Machine-learning estimates, not calculations

estimated r2SCAN+rVV10 predicts that monoclinic NbTe2 (20-1)/tetragonal SnO (001) (remark: this method failed a lab check: work of separation) has an ideal work of separation of 0.29 J m-2.
estimated r2SCAN+rVV10 predicts that CsCl-type NdZn (111)/trigonal La2O3 (0001) (remark: this method failed a lab check: work of separation) has an ideal work of separation of 1.31 J m-2.
estimated r2SCAN+rVV10 gives tetragonal MnPd (101)/tetragonal KAgO (101) (remark: this method failed a lab check: work of separation) an ideal work of separation of 1.15 J m-2.
estimated r2SCAN+rVV10 predicts that bcc W (111)/wurtz-stannite Cu2CdSiSe4 (010) (remark: this method failed a lab check: work of separation) has an ideal work of separation of 2.28 J m-2.
estimated r2SCAN+rVV10 predicts that orthorhombic PtSi (101)/trigonal CuScS2 (11-20) (remark: this method failed a lab check: work of separation) has an ideal work of separation of 1.22 J m-2.
estimated r2SCAN+rVV10 gives I4/mmm Pt2Si(101) on P-3m1 Ti2O(10-10) an ideal work of separation of 4.38 J m-2.
estimated r2SCAN+rVV10 predicts that the Ce (111)/CdF2 (110) (fluorite type) interface (remark: this method failed a lab check: a work of adhesion's change between two substrates) has an ideal work of separation of 3 J m-2.
estimated r2SCAN+rVV10 predicts that orthorhombic Nb3B4 (101)/bcc V (110) has an ideal work of separation of 5.11 J m-2.
estimated r2SCAN+rVV10 gives hexagonal LiPd (10-10)/hexagonal InGaO3 (11-20) (remark: this method failed a lab check: work of separation) an ideal work of separation of 2.08 J m-2.
estimated r2SCAN+rVV10 predicts that R-3 Pd20Te7(11-20) on P-3m1 Pr2O3(0001) (remark: this method failed a lab check: work of separation) has an ideal work of separation of 1.23 J m-2.
estimated r2SCAN+rVV10 gives P63/mmc Hf(0001) on Cmcm Hf3AlN(001) an ideal work of separation of 4.04 J m-2.
estimated r2SCAN+rVV10 gives tetragonal Ta2Se (001)/cubic Rb2TeCl6 (100) (remark: this method failed a lab check: work of separation) an ideal work of separation of 0.19 J m-2.
estimated r2SCAN+rVV10 gives Fd-3m ZnAl2O4(110) on P-43m Cu3TaSe4(110) an ideal work of separation of 1.17 J m-2.
estimated r2SCAN+rVV10 predicts that cubic Nb3Ge (111)/tetragonal Sr3SiO5 (101) (remark: this method failed a lab check: work of separation) has an ideal work of separation of 1.99 J m-2.
estimated r2SCAN+rVV10 predicts that hexagonal TaSi2 (0001)/monoclinic Co2Al9 (101) has an ideal work of separation of 3.6 J m-2.
estimated r2SCAN+rVV10 gives Cmcm Pd3S(001) on P-421c Pd4Se(001) an ideal work of separation of 2.86 J m-2.
estimated r2SCAN+rVV10 gives fcc Rh (111)/tetragonal Ba2PbO4 (112) (remark: this method failed a lab check: work of separation) an ideal work of separation of 1.9 J m-2.
estimated r2SCAN+rVV10 gives monoclinic BiVO4 (010)/tetragonal Ba3SiO5 (001) an ideal work of separation of 1.3 J m-2.
estimated r2SCAN+rVV10 predicts that Pm-3m MgAg(100) on Fd-3m ZnGa2O4(110) (remark: this method failed a lab check: work of separation) has an ideal work of separation of 1.87 J m-2.
estimated r2SCAN+rVV10 gives fcc Ag (110)/bcc Nb (110) an ideal work of separation of 2.9 J m-2.
estimated r2SCAN+rVV10 predicts that orthorhombic W2C (010)/trigonal Ti2O (10-10) has an ideal work of separation of 5.54 J m-2.
estimated r2SCAN+rVV10 predicts that B2 TiTc (100)/hexagonal Sc5Ge3 (10-10) has an ideal work of separation of 4.12 J m-2.
estimated r2SCAN+rVV10 predicts that rhombohedral B13C2 (01-15)/hexagonal TaB2 (0001) has an ideal work of separation of 4.59 J m-2.
estimated r2SCAN+rVV10 gives B2 ErMg (100)/orthorhombic LaFeO3 (100) (remark: this method failed a lab check: work of separation) an ideal work of separation of 2.92 J m-2.